Q: What does ML-DFT (r2SCAN) give for the (101̄) As₂HgO₈Sn surface in C2/m?
A: The ionization potential is 8.09 eV.

Q: What does ML-DFT (r2SCAN) give for Ag₂MnRh₅ in I4/mmm?
A: The estimated energy band gap is 0.00 eV.

Task: estimate the ML-r2SCAN+rVV10 result for NaCa11N6 in P4/nmm.
Answer: shear modulus 24.5 GPa

Q: What does ML-r2SCAN+rVV10 give for Zn (0001)/NiGe (210) (remark: this method failed a lab check)?
A: The interfacial work of separation is 1.65 J/m2.

Task: estimate the ML-DFT (r2SCAN) result for the YGe/6H-SiC (0001) contact.
Answer: interface energy per unit area 1.85 J/m2

Q: What does ML-r2SCAN+rVV10 give for the (100) surface of Ir5B2 in C2/c?
A: The E_surf is 2.60 J/m2.

Task: estimate the ML-RPBE result for the (100) yttria surface in P2₁/m.
Answer: adsorption energy of atomic sulfur at the GGA-RPBE level 0.61 eV

Task: estimate the ML-r2SCAN+rVV10 with HSE06 band edges result for B₆As (101̄1) [R3̄m]/PbZrO₃ (001) [Pbam].
Answer: valence band offset (B₆As relative to PbZrO₃) 0.90 eV

Q: What does ML-DFT (r2SCAN) give for B₇K₃O₁₂ in Ccce?
A: The shear modulus is 28.1 GPa.

Q: What does an ML model of the study of a defect (r2SCAN, against HSE06's band edges) give for Pd_In in In₂P₄SnZn in I4̄2m (remark: further charges may be stable)?
A: The defect formation energy E_f (E_F at midgap, most favorable chemical potentials) is 2.28 eV.

Task: estimate the ML-DFT (r2SCAN) result for the Au–Ca exchange defect in AuCCa₂ in Cmcm (charge: 0).
Answer: energy cost of swapping two nearby atoms 2.64 eV

Q: What does ML-r2SCAN+rVV10 give for Bi₂Co₃Se₂ in C2/m?
A: The estimated energy band gap is 0.00 eV.

Task: estimate the ML-DFT (r2SCAN) result for a neutral Sn vacancy in MnSnGe in Pnma (Sn-rich).
Answer: ΔE_f 0.82 eV

Task: estimate the ML-r2SCAN+rVV10 with HSE06 band edges result for Zn(0001) on Y2Si2O7(111) (thortveitite structure).
Answer: electron injection barrier 2.44 eV

Task: estimate the ML model of the study of adsorption in HSE06 (starting from r2SCAN's structures) result for the (110) surface of Ca2LaSbN in P4/mmm.
Answer: H adsorption energy (HSE06) -0.86 eV

Q: What does ML-r2SCAN+rVV10 give for Ac₂HfMgTe₆ in Cmce (300 K)?
A: The isotope-pure lattice thermal conductivity (LTC) is 0.84 W m⁻¹ K⁻¹.

Task: estimate the ML-DFT (r2SCAN) result for NS₃Te₃Y₈ in R3̄m.
Answer: B_0 77 GPa

Q: What does ML-hybrid DFT (HSE06) give for Li_Mg in MgSe₄Zn₃ in I4̄2m (remark: further charges may be stable)?
A: The charge-state transition level (+/0) referenced to the VBM is 0.09 eV.

Q: What does an ML model of a dielectric-dependent hybrid+SOC give for the interface of PbZrO₃ with AgTaO₃, coherently strained to (001)-oriented SrZr₀.₂₅Ti₀.₇₅O₃ (remark: this method failed a lab check)?
A: The valence band offset (PbZrO₃ relative to AgTaO₃) is 0.32 eV.

Task: estimate the ML-r2SCAN+rVV10 result for BaMgCd2S4 in C2.
Answer: B_0 45.7 GPa

Task: estimate the ML-DFT (r2SCAN) result for the (100) surface of TiMo3N4 in Amm2.
Answer: E_surf 2.31 J/m2

Task: estimate the ML-DFT (r2SCAN) result for BiGeNaS₄ in P4/nnc (remark: without LO-TO splitting).
Answer: highest-frequency Γ mode without LO–TO splitting 403 cm-1

Task: estimate the ML-r2SCAN+rVV10 result for AlIn2Ga3Te6 in P42/m (temperature: 300).
Answer: lattice contribution to the thermal conductivity at 300 K (directional average, single isotope per element, r2SCAN + BTE) 0.87 W m⁻¹ K⁻¹

Task: estimate the ML-r2SCAN+rVV10 result for non-crystalline Hf₂₉.₄La₂.₇Lu₂O₆₅.₉ (remark: a learned potential made the glass).
Answer: formation energy per atom -3.76 eV/atom

Q: What does ML-hybrid DFT (HSE06) give for Gd2GeO5 in C2/c?
A: The high-frequency dielectric constant is 3.39.

Task: estimate the ML-DFT (r2SCAN) result for an amorphous SiO₂–HfO₂ dielectric stack incorporating a layer of Y–Ge–O with cation fractions of 75% Y and 25% Ge (remark: a learned potential made the glass; this method failed a lab check; the HfO2 is largely crystalline).
Answer: threshold voltage shift -0.306 V

Task: estimate the ML-DFT (r2SCAN) result for non-crystalline Ta₂₀.₇Ti₈.₂Mg₁.₅O₆₉.₆ (remark: a learned potential made the glass).
Answer: static dielectric constant 21.0

Q: What does ML-r2SCAN+rVV10 with HSE06 band edges give for Ni (001)/SrO-terminated SrTiO₃ (001)?
A: The electron injection barrier is 0.80 eV.

Task: estimate the ML model of a dielectric-dependent hybrid+SOC result for the interface of Ba₀.₅Sr₀.₅Hf₀.₂₅Ge₀.₇₅O₃ with AgNbO₃, coherently strained to (001)-oriented LaScO₃ (remark: this method failed a lab check).
Answer: valence band offset (Ba₀.₅Sr₀.₅Hf₀.₂₅Ge₀.₇₅O₃ relative to AgNbO₃) -0.67 eV

Q: What does ML-DFT (r2SCAN) give for the (101) surface of NaLu2Nb3O11 in P21/c (from the bulk band edges)?
A: The ionization potential is 7.34 eV.

Task: estimate the ML-r2SCAN+rVV10 result for amorphous In76Sn16Hf8 oxide (remark: a learned potential made the glass).
Answer: ρ 7.07 g/cm3

Task: estimate the ML-DFT (r2SCAN) result for the (0001) surface of Ba2CuO2F in R-3m.
Answer: E_surf 0.45 J/m2